# Estimates from a network trained on simulations for possibly hypothetical materials

ML-r2SCAN+rVV10 run on Ca2H6Ru in I41/acd (remark: without LO-TO splitting) finished: top zone-centre optical mode = 1996 cm⁻¹
ML-r2SCAN+rVV10 run on triclinic Cs2CrSe2S in P1 (remark: without LO-TO splitting) finished: top zone-centre optical mode = 418 cm⁻¹
ML-HSEsol run on tetragonal CdGa2SnAs4 in I-42m (remark: without LO-TO splitting) finished: top zone-centre optical mode = 255 cm⁻¹
ML-r2SCAN run on triclinic AlAu7Cl8 in P-1 (remark: without LO-TO splitting) finished: top zone-centre optical mode = 426 cm⁻¹
ML-r2SCAN run on Ti8Co3Al4 in P-4m2 (remark: without LO-TO splitting) finished: top zone-centre optical mode = 375 cm⁻¹
ML-r2SCAN+D4 run on tetragonal TbSiSe3 in I-42m (remark: without LO-TO splitting) finished: top zone-centre optical mode = 505 cm⁻¹
ML-r2SCAN run on monoclinic ZnAl4O7 in C2/c (remark: without LO-TO splitting) finished: top zone-centre optical mode = 937 cm⁻¹
ML-r2SCAN+U run on triclinic Ag2NiSe2 in P-1 (remark: without LO-TO splitting) finished: top zone-centre optical mode = 249 cm⁻¹
ML-r2SCAN run on rhombohedral Ba2YBiO6 in R-3 (remark: without LO-TO splitting) finished: top zone-centre optical mode = 697 cm⁻¹
ML-r2SCAN+U run on tetragonal calcium metaphosphate (CaP2O6) in P-4n2 (remark: without LO-TO splitting) finished: top zone-centre optical mode = 1289 cm⁻¹
ML-r2SCAN run on tetragonal CaHfV2O8 in I-4m2 (remark: without LO-TO splitting) finished: top zone-centre optical mode = 946 cm⁻¹
ML-r2SCAN run on orthorhombic TiCoNb in Pnma (remark: without LO-TO splitting) finished: top zone-centre optical mode = 291 cm⁻¹
ML-r2SCAN run on Gd(OH)3 in P63/m (remark: without LO-TO splitting) finished: top zone-centre optical mode = 3775 cm⁻¹
ML-r2SCAN run on orthorhombic tin monosulfide (SnS) in P212121 (remark: without LO-TO splitting) finished: top zone-centre optical mode = 289 cm⁻¹
ML-r2SCAN+U run on LaVTeMo9O31 in P-31c (remark: without LO-TO splitting) finished: top zone-centre optical mode = 995 cm⁻¹
ML-r2SCAN run on orthorhombic Ca23MgZr4O32 in Cmmm (remark: without LO-TO splitting) finished: top zone-centre optical mode = 603 cm⁻¹
ML-r2SCAN+U run on BaZrNi3SnTeO11 in I4mm (remark: without LO-TO splitting) finished: top zone-centre optical mode = 771 cm⁻¹
ML-r2SCAN+rVV10 run on rhombohedral CsCaAgI4 in R-3m (remark: without LO-TO splitting) finished: top zone-centre optical mode = 190 cm⁻¹
ML-HSE06 run on orthorhombic CrH2C4PO4 in Cmce (remark: without LO-TO splitting) finished: top zone-centre optical mode = 2684 cm⁻¹
ML-r2SCAN+U run on rhombohedral Zn2Fe3AlO8 in R-3m (remark: without LO-TO splitting) finished: top zone-centre optical mode = 695 cm⁻¹
ML-r2SCAN run on hexagonal zirconium pyrophosphate (ZrP2O7) in P63/mmc (remark: without LO-TO splitting) finished: top zone-centre optical mode = 1304 cm⁻¹
ML-r2SCANh run on monoclinic SmGa3O6 in P21 (remark: without LO-TO splitting) finished: top zone-centre optical mode = 786 cm⁻¹
ML-HSE06 run on monoclinic SnTi3O7 in Cm (remark: without LO-TO splitting) finished: top zone-centre optical mode = 840 cm⁻¹
ML-r2SCAN run on triclinic BaLu2O4 in P-1 (remark: without LO-TO splitting) finished: top zone-centre optical mode = 609 cm⁻¹